# Learned estimates of DFT results for known or invented materials

compound  symmetry  system  functional  remark  (1+/0) thermodynamic transition level above the valence band edge [eV]
CsDyZnSe₃  Cmcm, orthorhombic  missing Se atom  ML-DD-RSH-CAM  further charges may be stable; 4f levels left out  1.89
Zn₃Cd₃S₄O₂  P1̄, triclinic  S-on-Zn antisite  ML-r2SCAN+rVV10 with HSE06 band edges  further charges may be stable  0.85
inverse perovskite Sr₃GeO  Pnma, orthorhombic  substitutional vanadium impurity at the Ge site  ML-r2SCAN+rVV10 with HSE06 band edges  further charges may be stable  0.07
Ca₄LaO(BO₃)₃  Cm, monoclinic  substitutional Cl impurity at the O site  ML-DD-RSH-CAM  further charges may be stable  6.66